amorphous Sn0.9Mg0.1O1.9/GaN by ML-r2SCAN with hybrid band edges (remark: a learned potential made the glass; this method failed a lab check) → electron barrier -1.10 eV
Sc2AgSi (P4/mmm) by ML-DFT (r2SCAN) → bulk modulus 93 GPa
Ba2CaGaCu2Sn3 (P4/nmm, #129), pair of Cu_Sn and Sn_Cu antisite defects, charge: 0 by ML-DFT (r2SCAN) → energy to exchange two nearby atoms 0.65 eV
Y3Mn2ZnP6PdRh2 (P3m1, #156) by ML-DFT (r2SCAN) (remark: without LO-TO splitting) → top optical phonon 381 cm-1
P2ZnSe4 (C2/c, #15) by ML-optB86b-vdW → estimated band gap 0.91 eV
CuNi(SO4)2 (P21/c, #14) by ML-r2SCAN+U → hole mass 5.5 m_e
B2FeN3 (Immm, #71) by ML-hybrid DFT (HSE06) → estimated band gap 1.29 eV
ordered Ga0.6Al0.4N (Pbcm, #57) by ML-r2SCAN, averaged at 300 K, over all directions → mean hole mass 1.54 mₑ
Y5Ge3 on AlN(0001) by ML-r2SCAN with HSE06 band edges (remark: this method failed a lab check) → electron barrier 1.92 eV
Si/InAs0.5P0.5 on AlAs0.875Sb0.125(110) by ML-HSE06 + SOC (remark: this method failed a lab check) → electron barrier from the first layer into the second 0.14 eV
AlSb/InGaAs (68.75% In) heterojunction (substrate: InP(001)) by ML-HSE06 + SOC (remark: this method failed a lab check) → electron barrier from the first layer into the second -0.97 eV
ZnInAlO4 (I-4, #82) by ML-hybrid DFT (HSE06) → electronic permittivity 3.22
C10H18OS4(201) surface (P21, #4) by ML-r2SCAN+rVV10 → ionization energy 4.83 eV
Co2PdNb4Se12 (C2/m) by ML-r2SCAN+rVV10 → plasma frequency 1.32 eV
LaEr4MgScS10 (I4/mcm, #140) by ML-r2SCAN, quasi-harmonic to first order → mean linear thermal expansion at 300 K by r2SCAN 12.3 10⁻⁶/K
Cr2GeAu4S11 (F-43m, #216) by ML-DFT (r2SCAN) → mean electron mass 0.51 m_e